Formula, Symmetry, Functional, Estimated minimum direct band gap [eV]
K2SrCeTeO7, P-1, ML-DFT (r2SCAN), 2.3
Ba9Y2Si6O24, R-3, ML-hybrid DFT (HSE06), 6.2
Rb2PuBr2Cl4, I4/mmm, ML-hybrid DFT (HSE06), 2.8
SnMnF4, P21/c, ML-DFT (r2SCAN), 3.4